Machine-learning estimates, not calculations

Task: estimate the ML-predicted r2SCAN+rVV10 result for the Im-3m sodium(100)/R3m germanium telluride (11-20) interface (remark: this method failed a lab check: work of separation).
Answer: work of interfacial separation 0.91 J/m2

Q: What does ML-predicted r2SCAN+rVV10 give for the Pmmn ruthenium diboride (001)/P63/mmc Zr2InN(10-10) interface?
A: The work of interfacial separation is 2.25 J/m2.

Q: What does ML-predicted r2SCAN+rVV10 give for C2/m Pt3Si(11-1) on P-3m1 BaMg2Sb2(10-11) (remark: this method failed a lab check: work of separation)?
A: The work of interfacial separation is 1.74 J/m2.

Task: estimate the ML-predicted r2SCAN+rVV10 result for the P-421c Pd4Se(110)/Pnma palladium monogermanide (011) interface.
Answer: work of interfacial separation 3.37 J/m2

Q: What does ML-predicted r2SCAN+rVV10 give for the Pm-3m YbIn(100)/Pnma hafnium monosilicide (210) interface?
A: The work of interfacial separation is 2.05 J/m2.

Task: estimate the ML-predicted r2SCAN+rVV10 result for P63mc BeO(10-10) on Ibam Ba2ZnBi2(110).
Answer: work of interfacial separation 0.55 J/m2

Task: estimate the ML-predicted r2SCAN+rVV10 result for P63/mmc MoTe2(0001) on Imm2 SrSi6N8(110).
Answer: work of interfacial separation 0.35 J/m2

Task: estimate the ML-predicted r2SCAN+rVV10 result for Pnma NaMgF3(010) on R-3m MgCN2(01-12).
Answer: work of interfacial separation 0.82 J/m2

Task: estimate the ML-predicted r2SCAN+rVV10 result for the P63/mmc Ru2B3(10-11)/F-43m indium arsenide (100) interface (remark: this method failed a lab check: work of separation).
Answer: work of interfacial separation 2.35 J/m2

Task: estimate the ML-predicted r2SCAN+rVV10 result for the Pnma platinum monogermanide (001)/P63/mmc titanium(0001) interface.
Answer: work of interfacial separation 3.79 J/m2

Q: What does ML-predicted r2SCAN+rVV10 give for the P63mc gallium nitride (10-10)/I41/amd gadolinium vanadate (110) interface?
A: The work of interfacial separation is 1.08 J/m2.

Task: estimate the ML-predicted r2SCAN+rVV10 result for the Pm-3m YAg(110)/Pmc21 AlGaN2(100) [wurtzite (11-20)] interface (remark: this method failed a lab check: work of separation).
Answer: work of interfacial separation 2.06 J/m2

Task: estimate the ML-predicted r2SCAN+rVV10 result for the Fm-3m hafnium oxide (111)/P63mc aluminum nitride (0001)B interface.
Answer: work of interfacial separation 3.11 J/m2

Q: What does ML-predicted r2SCAN+rVV10 give for the P63/mcm Sc5Si3(10-10)/Fd-3m magnesium aluminate (110) interface (remark: this method failed a lab check: work of separation)?
A: The work of interfacial separation is 2.51 J/m2.

Q: What does ML-predicted r2SCAN+rVV10 give for R-3c LaCuO3(01-12) on Pm-3m MgAu(111)?
A: The work of interfacial separation is 4.61 J/m2.

Q: What does ML-predicted r2SCAN+rVV10 give for the Fm-3m Co2FeAl(111)/Pm-3m PrMg(111) interface?
A: The work of interfacial separation is 3.22 J/m2.

Q: What does ML-predicted r2SCAN+rVV10 give for the F-43m boron phosphide (100)/Fm-3m lithium antimonide (100) interface?
A: The work of interfacial separation is 1.71 J/m2.

Q: What does ML-predicted r2SCAN+rVV10 give for Fm-3m HfN(100) on P42/m PdS(101) (remark: this method failed a lab check: work of separation)?
A: The work of interfacial separation is 2.15 J/m2.

Task: estimate the ML-predicted r2SCAN+rVV10 result for sodium(110)/molybdenum monoboride (112) (remark: this method has passed no lab check, and failed one on pairs that react).
Answer: work of separation (WoS) 1.47 J/m2

Q: What does ML-predicted r2SCAN+rVV10 give for the P63/mmc Ti2GaN(0001)/Cmcm FeAl6(100) interface?
A: The work of interfacial separation is 3.72 J/m2.

Q: What does ML-predicted r2SCAN+rVV10 give for Pca21 HfO2(100) on Ama2 Sr2GeSe4(100)?
A: The work of interfacial separation is 0.45 J/m2.

Task: estimate the ML-predicted r2SCAN+rVV10 result for the Cmcm tantalum monoboride (010)/P63/mmc Ti2AlC(0001) interface.
Answer: work of interfacial separation 5.44 J/m2

Task: estimate the ML-predicted r2SCAN+rVV10 result for the P-3m1 Co2AlSi2(11-20)/P42/mnm ruthenium dioxide (110) interface.
Answer: work of interfacial separation 2.66 J/m2

Q: What does ML-predicted r2SCAN+rVV10 give for the Im-3m molybdenum(100)/Cmcm Nb2B3(010) interface?
A: The work of interfacial separation is 6.86 J/m2.

Task: estimate the ML-predicted r2SCAN+rVV10 result for the P4/nmm lead chlorofluoride (001)/Fd-3m zinc aluminate (100) interface.
Answer: work of interfacial separation 1.09 J/m2

Task: estimate the ML-predicted r2SCAN+rVV10 result for P42/mnm MoO2(001) on Pm-3m HoHg(100).
Answer: work of interfacial separation 3.68 J/m2

Task: estimate the ML-predicted r2SCAN+rVV10 result for the Fd-3m HfMo2(110)/P63/mmc chromium aluminum carbide (0001) interface.
Answer: work of interfacial separation 4.95 J/m2

Task: estimate the ML-predicted r2SCAN+rVV10 result for the I4/mmm SrGa4(101)/Fd-3m ScNi2(110) interface.
Answer: work of interfacial separation 3.1 J/m2

Q: What does ML-predicted r2SCAN+rVV10 give for the P-3m1 praseodymium oxyselenide (0001)/P63mc indium nitride (0001)A interface?
A: The work of interfacial separation is 1.94 J/m2.

Task: estimate the ML-predicted r2SCAN+rVV10 result for Pt3Sn(111)/lead fluoride (110) (remark: this method failed a lab check: a work of adhesion's change between two substrates).
Answer: work of separation (WoS) 0.62 J/m2

Q: What does ML-predicted r2SCAN+rVV10 give for the Fm-3m calcium(100)/R-3m Ti5Al2C3(0001) interface?
A: The work of interfacial separation is 1.94 J/m2.

Task: estimate the ML-predicted r2SCAN+rVV10 result for ruthenium(0001)/strontium stannate (001) (remark: this method failed a lab check: a work of adhesion's change between two substrates).
Answer: work of separation (WoS) 2.18 J/m2